Predictions of a model fitted to DFT for possibly hypothetical materials:

Q: What does ML-HSE give for O6 Sb1 Tl1 Zr1 [P-31c, trigonal]?
A: The estimated E_gap is 2.9 eV.

Q: What does ML-HSE give for Ag8 Al7 In1 O16 [R-3m, rhombohedral]?
A: The estimated E_gap is 2.6 eV.

Q: What does ML-HSE give for RbUTeO6 [Imma]?
A: The estimated E_gap is 2.8 eV.

Q: What does ML-HSE give for Co1 Pd3 [R-3m, rhombohedral]?
A: The estimated E_gap is 0.0 eV.

Task: estimate the ML-HSE result for Br2 Po2 Sr3 [R-3m, rhombohedral].
Answer: estimated E_gap 2.7 eV

Q: What does ML-HSE give for Ga1 Ge4 Ni4 O24 Sc7 [P4/m, tetragonal]?
A: The estimated E_gap is 4.5 eV.

Task: estimate the ML-HSE result for NaSb(SO4)2 [R-3].
Answer: estimated E_gap 5.3 eV

Task: estimate the ML-HSE result for Cs1 Fe1 O3 Tm1 [Cmcm, orthorhombic] (remark: 4f levels left out).
Answer: estimated E_gap 2.5 eV

Q: What does ML-HSE give for Fr1 In3 Se2 Si1 Te1 [R-3m, rhombohedral]?
A: The estimated E_gap is 0.9 eV.

Q: What does ML-GW (G0W0@r2SCAN) give for Cs4 Cu1 Sb8 Tl1 [Cc, monoclinic]?
A: The estimated E_gap is 1.3 eV.

Q: What does ML-HSE give for DyNiO3 [Pnma] (remark: 4f levels left out)?
A: The estimated E_gap is 0.0 eV.

Q: What does ML-GW (G0W0@r2SCAN) give for Rb2CuSn [Cmcm]?
A: The estimated E_gap is 1.0 eV.